A fitted model's guesses for known or invented materials (not first-principles results).

ML-r2SCAN meta-GGA run on Y3Cd gate electrode on amorphous ZrO2 (remark: a learned potential made the glass) finished: unrelaxed work of separation = 4.38 J/m²
ML-r2SCAN meta-GGA run on crystalline Ir3Ta gate electrode on amorphous SiO2 (remark: a learned potential made the glass) finished: unrelaxed work of separation = 1.63 J/m²
ML-r2SCAN meta-GGA run on Pt3Ca gate electrode on amorphous HfO2 (remark: a learned potential made the glass) finished: unrelaxed work of separation = 2.40 J/m²
ML-r2SCAN meta-GGA run on crystalline RuN gate electrode on amorphous ZrO2 (remark: a learned potential made the glass) finished: unrelaxed work of separation = 1.90 J/m²
ML-r2SCAN meta-GGA run on crystalline NiRh gate electrode on amorphous HfSiO4 (remark: a learned potential made the glass) finished: unrelaxed work of separation = 0.87 J/m²
ML-r2SCAN meta-GGA run on crystalline Mo3HfN4 gate electrode on amorphous HfSiO4 (remark: a learned potential made the glass) finished: unrelaxed work of separation = 1.41 J/m²
ML-r2SCAN meta-GGA run on crystalline Mo3CuN4 gate electrode on amorphous Al2O3, with 2 O/nm² at the interface (remark: a learned potential made the glass) finished: unrelaxed work of separation = 2.41 J/m²
ML-r2SCAN meta-GGA run on Sr3Cu gate electrode on amorphous SiO2 (remark: a learned potential made the glass) finished: unrelaxed work of separation = 2.76 J/m²
ML-r2SCAN meta-GGA run on Ru3Pt gate electrode on amorphous SiO2 (remark: a learned potential made the glass) finished: unrelaxed work of separation = 0.67 J/m²
ML-r2SCAN meta-GGA run on Bi3Mg gate electrode on amorphous Al2O3 (remark: a learned potential made the glass) finished: unrelaxed work of separation = 0.93 J/m²
ML-r2SCAN meta-GGA run on largely disordered SrW gate electrode on amorphous HfO2 (remark: a learned potential made the glass) finished: unrelaxed work of separation = 3.05 J/m²
ML-r2SCAN meta-GGA run on largely disordered Al3Pt gate electrode on amorphous HfO2 (remark: a learned potential made the glass) finished: unrelaxed work of separation = 2.45 J/m²